# Neural-network predictions for possibly hypothetical materials (not first-principles results)

amorphous H-C-Si (36 at.% C and 18 at.% Si, balance H, density 1.864 g/cm³) by ML-r2SCAN+rVV10 (remark: a learned potential made the glass) => elastic modulus 92 GPa
amorphous Al0.16As0.34Se0.5 by ML-r2SCAN+rVV10 (remark: a learned potential made the glass) => elastic modulus 23.1 GPa
amorphous Ge0.13Sb0.22S0.65 by ML-r2SCAN+rVV10 (remark: a learned potential made the glass) => elastic modulus 17.0 GPa
amorphous Al0.56Ca0.27Zr0.17O1.45 by ML-r2SCAN+rVV10 (remark: a learned potential made the glass) => elastic modulus 110 GPa
amorphous Si0.63Y0.22Ta0.15O1.965 by ML-r2SCAN+rVV10 (remark: a learned potential made the glass) => elastic modulus 74 GPa
amorphous Si68Al27Y5 oxynitride with 20% N by ML-r2SCAN+rVV10 (remark: a learned potential made the glass) => elastic modulus 114 GPa
amorphous Si-H (26 at.% H, balance Si, density 2.286 g/cm³) by ML-r2SCAN+rVV10 (remark: a learned potential made the glass) => elastic modulus 99 GPa
amorphous Nb0.68Zn0.15Hf0.13Na0.04O2.13 by ML-r2SCAN+rVV10 (remark: a learned potential made the glass) => elastic modulus 79 GPa
amorphous Hf0.83Nb0.12La0.05O2.035 by ML-r2SCAN+rVV10 (remark: a learned potential made the glass) => elastic modulus 137 GPa
amorphous Bi0.47Ga0.23Se0.3 by ML-r2SCAN+rVV10 (remark: a learned potential made the glass) => elastic modulus 32.3 GPa
SnO2-ZrO2-Ga2O3 glass (molar ratio 76.2:18:5.8) by ML-r2SCAN+rVV10 (remark: a learned potential made the glass) => elastic modulus 130 GPa
amorphous Fe0.42Co0.11Zr0.1B0.37 by ML-DFT-r2SCAN (remark: a learned potential made the glass; the modulus is about 15% above a fully relaxed glass's) => elastic modulus 199 GPa
amorphous Hf0.37Al0.35Ga0.28O1.685 by ML-r2SCAN+rVV10 (remark: a learned potential made the glass) => elastic modulus 140 GPa
amorphous P0.69Nb0.31O2.5 by ML-r2SCAN+rVV10 (remark: a learned potential made the glass) => elastic modulus 58 GPa
amorphous Ga13Se75S12 by ML-r2SCAN+rVV10 (remark: a learned potential made the glass) => elastic modulus 15.6 GPa
amorphous Ga0.07Ge0.04Te0.43S0.46 by ML-r2SCAN+rVV10 (remark: a learned potential made the glass) => elastic modulus 19.8 GPa